Approximate values from a learned model (not simulated directly).

[ML-hybrid DFT (HSE06)] CaCeO2Te (I4mm), (100) surface, from the bulk band edges: ionization potential = 4.71 eV
[ML-hybrid DFT (HSE06)] Bi3GaO6 (Cmc21), (010) surface, from the bulk band edges: ionization potential = 6.66 eV
[ML-hybrid DFT (HSE06)] monoclinic Ac2InS4F(201) slab (C2/m), from the bulk band edges: ionization potential = 6.32 eV
[ML-DFT (r2SCAN)] rhombohedral ScMoB2O6(10-11) slab (R-3), from the bulk band edges: ionization potential = 5.88 eV
[ML-DFT (r2SCAN)] tetragonal Ag7GaTl7F15(112) slab (P-4m2), from the bulk band edges: ionization potential = 5.30 eV
[ML-hybrid DFT (HSE06)] monoclinic HgNd2O4(40-1) slab (C2/m), from the bulk band edges (remark: 4f levels left out): ionization potential = 6.37 eV
[ML-hybrid DFT (HSE06)] trigonal ScPdTlF6(0001) slab (P-31c), from the bulk band edges: ionization potential = 7.03 eV
[ML-DFT (r2SCAN)] Mg2CdAs2 (P3m1), (01-11) surface, from the bulk band edges: ionization potential = 4.22 eV
[ML-DFT (r2SCAN)] triclinic copper(II) tantalate(2-11) slab (P1), from the bulk band edges: ionization potential = 7.07 eV
[ML-hybrid DFT (HSE06)] orthorhombic strontium metaborate(112) slab (Pbcn), from the bulk band edges: ionization potential = 7.68 eV
[ML-hybrid DFT (HSE06)] Cs2TiTeS2 (Cmcm), (111) surface, from the bulk band edges: ionization potential = 4.45 eV
[ML-r²SCAN+rVV10] ZnCd2Te2S (Cmc21), (110) surface, from the bulk band edges: ionization potential = 5.66 eV
[ML-r²SCAN+rVV10] tetragonal Sc6Ca7Te8Se2S6(121) slab (I4/m), from the bulk band edges: ionization potential = 4.82 eV
[ML-hybrid DFT (HSE06)] orthorhombic zinc gallate(110) slab (Imma), from the bulk band edges: ionization potential = 7.15 eV
[ML-hybrid DFT (HSE06)] cubic strontium telluride(100) slab (Fm-3m), from the bulk band edges: ionization potential = 4.90 eV
[ML-hybrid DFT (HSE06)] monoclinic BeAlTiO5H(010) slab (P21/c), from the bulk band edges: ionization potential = 8.06 eV